A fitted model's guesses (not first-principles results)

With ML-DFT-HSE06, we obtain for F1 Nb3 O7 (Pc, monoclinic) an electronic dielectric constant of 4.83.

With ML-r²SCAN0, we obtain for Dy3GaO6 (Cmc21) an electronic dielectric constant of 3.53.

Calculations on Ga2Ru2O7 (Fd-3m) with ML-PBEsol+U yield an electronic dielectric constant of 9.4.

Calculations on Cl5 O6 Si2 Y3 (C2/m, monoclinic) with ML-r²SCAN and HSE06 yield an electronic dielectric constant of 2.88.

With ML-DFT-HSE06, we obtain for K1 Li1 Mg1 Te2 (P212121, orthorhombic) an electronic dielectric constant of 4.53.

Calculations on B36 Mg3 N1 Pb9 (R3m, rhombohedral) with ML-DFT-r2SCAN yield an electronic dielectric constant of 11.4.

With ML-DFT-HSE06, we obtain for Ag3Sn3Br10F5 (I41/a) an electronic dielectric constant of 3.27.

With ML-DFT-r2SCAN, we obtain for C14 Ge1 Si13 (Pmm2, orthorhombic) a r2SCAN electronic dielectric constant of 6.73.

Calculations on Ca1 Cr1 O3 (P4/mbm, tetragonal) with ML-r²SCAN+U and HSE06 yield an electronic dielectric constant of 6.54.

Calculations on ordered CsLiPSe3 (Fddd, orthorhombic) with ML-DFT-r2SCAN yield an electronic dielectric constant of 4.22.

With ML-DFT-HSE06, we obtain for Ba5 Ni6 O26 S2 Sr4 (Pm, monoclinic) an electronic dielectric constant of 3.94.

Calculations on Bi2 Cd1 Te4 (I-4, tetragonal) with ML-DFT-r2SCAN yield a r2SCAN electronic dielectric constant of 15.8.

Calculations on Al1 La1 O4 Sr1 (R32, rhombohedral) with ML-r²SCANh yield an electronic dielectric constant of 3.61.

Calculations on Mg4 O12 W2 Zr1 (R-3, rhombohedral) with ML-DFT-r2SCAN yield an electronic dielectric constant of 4.50.

Calculations on Ba1 Bi1 Ca1 La1 O6 (P42/nnm, tetragonal) with ML-r²SCAN and HSE06 yield an electronic dielectric constant of 4.04.

Calculations on C16H13IN2S (P-1, triclinic) with ML-DFT-HSE06 yield an electronic dielectric constant of 3.24.

With ML-DFT-r2SCAN, we obtain for Ca2SiO4 (Pnma) an electronic dielectric constant of 2.82.

With ML-DFT-HSE06, we obtain for Cd1 Ga2 S3 Se1 (P1, triclinic) an electronic dielectric constant of 5.44.

With ML-r²SCAN+U and HSE06, we obtain for Mg5 O12 Pb5 V2 (Pnma, orthorhombic) an electronic dielectric constant of 6.00.

Calculations on Br6 In1 K3 (P21/c, monoclinic) with ML-DFT-HSE06 yield an electronic dielectric constant of 2.89.

With ML-DFT-r2SCAN, we obtain for Gd3 O36 Sc1 Ta12 (Cm, monoclinic) a r2SCAN electronic dielectric constant of 4.80.

With ML-DFT-HSE06, we obtain for Mo7H12C7O8 (P-1, triclinic) an electronic dielectric constant of 5.07.

Calculations on ordered TiCu2HgTe1.6S2.4 (P-42m, tetragonal) with ML-DFT-r2SCAN yield an electronic dielectric constant of 9.0.

Calculations on O6 Ru1 Sc1 Sr2 (Fm-3m, cubic) with ML-PBEsol+U yield an electronic dielectric constant of 6.76.

Calculations on Mg2Te3S8 (C2/c) with ML-DFT-r2SCAN yield an electronic dielectric constant of 8.2.

With ML-DFT-r2SCAN, we obtain for F1 Ho1 S1 (Pnma, orthorhombic) an electronic dielectric constant of 4.52.

Calculations on Ba1 Cu3 O12 Sn4 (Im-3, cubic) with ML-DFT-HSE06 yield an electronic dielectric constant of 4.37.

With ML-DFT-r2SCAN, we obtain for As4 Cu3 Ir8 Li4 Sc3 Sn6 Zr7 (Pm, monoclinic) a r2SCAN electronic dielectric constant of 17.9.

With ML-DFT-r2SCAN, we obtain for Ag2 Cd1 In2 S5 Se2 Sn1 (I-42d, tetragonal) an electronic dielectric constant of 6.76.

Calculations on ordered Ta1.5Nb0.5Ga2O7F2 (P3m1, trigonal) with ML-DFT-r2SCAN yield an electronic dielectric constant of 3.77.

Calculations on Ca3 Li2 Ni1 O6 (C2/m, monoclinic) with ML-DFT-HSE06 yield an electronic dielectric constant of 4.45.

With ML-r²SCAN and r²SCAN+rVV10, we obtain for Al1 In2 Te3 (C2/m, monoclinic) an electronic dielectric constant of 8.3.